Machine-learning estimates, not calculations

compound & theory & remark & work of separation W$_{sep}$ [J/m²] \\
\hline
orthorhombic Ca$_{2}$Si (100) grown on cubic C (111) & ML-r2SCAN+rVV10 & - & 1.75 \\
orthorhombic ZrTe$_{5}$ (010) grown on bcc Ta (111) & ML-r2SCAN+rVV10 & - & 2.17 \\
CsCl-type PrCd (100) grown on cubic CuBr (110) & ML-r2SCAN+rVV10 & this method failed a lab check: work of separation & 1.94 \\
rhombohedral PdCoO$_{2}$ (01$\bar{1}$2) grown on rhombohedral GeTe (11$\bar{2}$0) & ML-r2SCAN+rVV10 & this method failed a lab check: work of separation & 1.14 \\
orthorhombic Ir$_{2}$Si (001) grown on β′-TaRu (111) & ML-r2SCAN+rVV10 & - & 5.56 \\
rock-salt TbAs (100) grown on orthorhombic PtGeSe (100) & ML-r2SCAN+rVV10 & this method failed a lab check: work of separation & 1.28 \\
P63/mmc PtSb(10-11) on F-43m GaP(110) & ML-r2SCAN+rVV10 & this method failed a lab check: work of separation & 1.36 \\
rhombohedral Ni$_{3}$S$_{2}$ (21$\bar{3}$1) grown on cubic BaSnO$_{3}$ (110) & ML-r2SCAN+rVV10 & this method failed a lab check: work of separation & 0.91 \\
tetragonal Mo$_{5}$Si$_{3}$ (100) grown on trirutile MgTa$_{2}$O$_{6}$ (100) & ML-r2SCAN+rVV10 & this method failed a lab check: work of separation & 1.33 \\
hexagonal NiSb (10$\bar{1}$0) grown on orthorhombic NbB (001) & ML-r2SCAN+rVV10 & - & 2.31 \\
I4/mmm Sm2O2Te(103) on I-42m Ag2ZnSnS4(110) & ML-r2SCAN+rVV10 & - & 0.68 \\
monoclinic Nb$_{2}$Se$_{3}$ (10$\bar{1}$) grown on Heusler Co$_{2}$MnGe (110) & ML-r2SCAN+rVV10 & - & 1.39 \\
P4/mmm MnPt(110) on Pm-3m ScRh3(110) & ML-r2SCAN+rVV10 & - & 4.21 \\
P4/mbm Ta3B2(111) on P4/nmm Bi2OS2(001) & ML-r2SCAN+rVV10 & this method failed a lab check: work of separation & 2.66 \\
interface between TiN (001) and PtCoO$_{2}$ (01$\bar{1}$2) & ML-r2SCAN+rVV10 & this method has passed no lab check, and failed one on pairs that react & 1.99 \\
tetragonal TlAlF$_{4}$ (001) grown on orthorhombic ScAlN$_{2}$ (010) [wurtzite (10-10)] & ML-r2SCAN+rVV10 & - & 0.64 \\
P63/mmc Pr(0001) on Pm-3m ZrRh3(110) & ML-r2SCAN+rVV10 & - & 3.95 \\
trigonal Sc$_{2}$C (10$\bar{1}$0) grown on rhombohedral CuAlO$_{2}$ (11$\bar{2}$0) & ML-r2SCAN+rVV10 & this method failed a lab check: work of separation & 1.7 \\
C2/c LiTa3O8(110) on Pm-3m Sr3BiN(110) & ML-r2SCAN+rVV10 & - & 1.23 \\
A15 Nb$_{3}$Te (100) grown on fcc Rh (100) & ML-r2SCAN+rVV10 & - & 4.99 \\
cubic GaN (100) grown on sodalite-type Ca$_{4}$Al$_{6}$O$_{13}$ (100) & ML-r2SCAN+rVV10 & - & 2.44 \\
cubic YB$_{6}$ (111) grown on C40 TaGe$_{2}$ (0001) & ML-r2SCAN+rVV10 & - & 2.43 \\
fcc Co (100) grown on tetragonal Zr$_{3}$GeO$_{8}$ (001) & ML-r2SCAN+rVV10 & this method failed a lab check: work of separation & 1.82 \\
orthorhombic HfSi$_{2}$ (010) grown on orthorhombic ZrSi (010) & ML-r2SCAN+rVV10 & - & 4.05 \\